Estimates for ideal, clean interfaces

Compound	Theory	Remark	Work of separation [J/m²]
P63mc MoN(10-11) on P63/mmc MnAs(10-10)	ML-estimated r²SCAN+rVV10	-	1.9
hexagonal Ti(0001) with a cubic CoSi(110) overlayer	ML-estimated r²SCAN+rVV10	-	4.3
orthorhombic Bi2Al4O9(001) with a tetragonal K2MgH4(001) overlayer	ML-estimated r²SCAN+rVV10	-	0.4
Pmmn Ag3Sn(100) on Pm-3m LaZn(111)	ML-estimated r²SCAN+rVV10	-	1.8
cubic MgO(100) with a tetragonal GeO2(110) overlayer	ML-estimated r²SCAN+rVV10	-	0.9
tetragonal SrHCl(001) with a hexagonal PtSn(10-11) overlayer	ML-estimated r²SCAN+rVV10	this method failed a lab check: work of separation	0.5
monoclinic Y2Si2O7(110) with a hexagonal LiPd(10-11) overlayer	ML-estimated r²SCAN+rVV10	this method failed a lab check: work of separation	1.5
hexagonal AlN(10-10) with an orthorhombic Mo2C(111) overlayer	ML-estimated r²SCAN+rVV10	this method failed a lab check: work of separation	2.4
rhombohedral KLaO2(0001) with a cubic TbMg(100) overlayer	ML-estimated r²SCAN+rVV10	this method failed a lab check: work of separation	0.3
Fm-3m ThN(100) on P6/mmm LaGa2(0001)	ML-estimated r²SCAN+rVV10	-	2.1
R-3m Y2C(0001) on P-6m2 GaSe(0001)	ML-estimated r²SCAN+rVV10	this method failed a lab check: work of separation	2
monoclinic As2Te3(100) with a tetragonal Ca3BN3(110) overlayer	ML-estimated r²SCAN+rVV10	-	0.5
tetragonal ZrSiO4(110) with a cubic ZrC(100) overlayer	ML-estimated r²SCAN+rVV10	this method failed a lab check: work of separation	0.7
hexagonal Cr2AlC(0001) with a cubic K(111) overlayer	ML-estimated r²SCAN+rVV10	-	1.1
cubic ZrW2(111) with a cubic Co2FeAl(100) overlayer	ML-estimated r²SCAN+rVV10	-	5.2
hexagonal CaIn2P2(10-10) with a hexagonal Hf5Si3(10-11) overlayer	ML-estimated r²SCAN+rVV10	this method failed a lab check: work of separation	2
Sn(100) on SiO2(101) (α-cristobalite structure)	ML-estimated r²SCAN+rVV10	this method failed a lab check: a work of adhesion's change between two substrates	0.3
Fd-3m LaRh2(110) on Fm-3m HfB12(110)	ML-estimated r²SCAN+rVV10	-	4.6
R-3m PtCoO2(01-12) on Pm-3m NiAl(110)	ML-estimated r²SCAN+rVV10	-	2.7
4H SiC(11-20) with an orthorhombic MgSiN2(010) overlayer	ML-estimated r²SCAN+rVV10	-	4.2
tetragonal TaNi2(112) with a cubic ZrRh3(100) overlayer	ML-estimated r²SCAN+rVV10	-	5.1
C2/m Pt3Si(11-1) on Fm-3m Rb2O(111)	ML-estimated r²SCAN+rVV10	this method failed a lab check: work of separation	0.8
tetragonal PrOCl(001) with an orthorhombic BaZnF4(010) overlayer	ML-estimated r²SCAN+rVV10	-	0.4
orthorhombic Ir2Si(100) with a monoclinic Ni3Sn4(100) overlayer	ML-estimated r²SCAN+rVV10	-	3.9
Pnma SrCaGe(001) on R3m KNO3(11-20)	ML-estimated r²SCAN+rVV10	-	1
cubic BaSe(100) with a cubic InSb(100) overlayer	ML-estimated r²SCAN+rVV10	-	0.6
cubic CoSi(110) with an orthorhombic NiSb2(010) overlayer	ML-estimated r²SCAN+rVV10	-	1.5
AgMg(110) on CdF2(110) (fluorite structure)	ML-estimated r²SCAN+rVV10	this method failed a lab check: a work of adhesion's change between two substrates	2
SiC(110) [F-43m] with a tetragonal MgH2(110) overlayer	ML-estimated r²SCAN+rVV10	-	2.1
cubic ZrO2(111) with a cubic LaPt2(111) overlayer	ML-estimated r²SCAN+rVV10	this method failed a lab check: work of separation	1.7
Fd-3m LaMg2(111) on Pm-3m Ti3InN(111)	ML-estimated r²SCAN+rVV10	-	2.5
cubic Nb(110) with a cubic Cu15Si4(100) overlayer	ML-estimated r²SCAN+rVV10	-	3.9